Surrogate-model predictions

HfB2(10-11)/AgInTe2(001) stack by surrogate r2SCAN+rVV10 (remark: this method failed a lab check: work of separation) => work of separation 2.09 J/m²
P-4m2 AlInAs2(001) [zincblende (100)] on Fm-3m CaS(100) by surrogate r2SCAN+rVV10 => work of separation 0.82 J/m²
hexagonal NbN(10-11)/Nb2AlC(0001) stack by surrogate r2SCAN+rVV10 => work of separation 4.53 J/m²
Cr3C2(001)/NbTe4(110) stack by surrogate r2SCAN+rVV10 => work of separation 2.25 J/m²
YPd3(110)/MgRh2O4(110) stack by surrogate r2SCAN+rVV10 (remark: this method failed a lab check: work of separation) => work of separation 3.84 J/m²
Fd-3m ZrW2(110) on P63/mmc V2GaC(0001) by surrogate r2SCAN+rVV10 => work of separation 4.83 J/m²
Ge2As2Te5(0001)/Li3P(0001) stack by surrogate r2SCAN+rVV10 => work of separation 0.61 J/m²
Bi2Ir2O7(110)/rhombohedral GeTe(11-20) stack by surrogate r2SCAN+rVV10 (remark: this method failed a lab check: work of separation) => work of separation 1.16 J/m²
LiPb(10-11)/NbP(001) stack by surrogate r2SCAN+rVV10 => work of separation 2.38 J/m²
ScAl3(100)/V3Sb(110) stack by surrogate r2SCAN+rVV10 => work of separation 4.37 J/m²
cubic TaN(100)/Li2CeN2(0001) stack by surrogate r2SCAN+rVV10 (remark: this method failed a lab check: work of separation) => work of separation 1.29 J/m²
BaZrO3(100)/FeSi(100) stack by surrogate r2SCAN+rVV10 => work of separation 2.51 J/m²